| Compound | Symmetry | System | Method | Remark | Result |
|---|---|---|---|---|---|
| Y-Ca-Cu compound Y3Ca7Cu2 | R-3m, no. 166 | - | ML-r²SCAN | - | bulk modulus 25.5 GPa |
| Ta-Cr-Fe-Os compound Ta4Cr2FeOs | C2/c, no. 15 | - | ML-r²SCAN | - | bulk modulus 248 GPa |
| CuZn (110) deposited on HfSiO4 (101) | - | - | ML-r2SCAN+rVV10 with HSE06 band edges | - | electron barrier 3.51 eV |
| amorphous Si12Ge5S83 | - | - | an ML model of a learned potential | - | density 1.89 g/cm³ |
| copper silver phosphide (Cu3AgP8) | P21/c, no. 14 | Se substituting for P (SeP) | ML-HSE | further charges may be stable | transition level above valence band (+1/0) 1.11 eV |
| largely disordered Ti3Zr electrode on a-ZrO2 | - | - | ML-r²SCAN | a learned potential made the glass | unrelaxed work of separation 4.86 J/m² |
| In2AsSb (001) | P41, no. 76 | - | ML-RPBE | - | adsorption energy of O by RPBE 1.15 eV |
| scandium rhenium cobalt boride (ScRe2CoB3) | Cmcm, no. 63 | - | ML-r²SCAN | - | predicted band gap 0.00 eV |